These calculated values have been blurred a little, so none is exact

[approximate HSE06] 4H-SiC in P63mc, Be on Si's site next to Ge on Si's site: E(0/-1) − E_VBM = 0.62 eV
[approximate HSE06] ZrSiO4 in I41/amd, S migration by the interstitial mechanism, zircon-type, charge +2: long-range migration barrier (along [0 0 1]) = 1.72 eV
[approximate HSE06] diamond, Be on C's site next to a vacancy of C: pair binding energy at total charge -2 = 3.73 eV
[approximate HSE06] monoclinic Ga2O3, Mg on Ga's site next to a vacancy of Ga (remark: Mg_Ga–v_Ga(-1) has rearranged away from the named sites; Mg_Ga–v_Ga can rearrange into a lower defect): ε(-1/-2) referenced to the valence band edge = 1.6 eV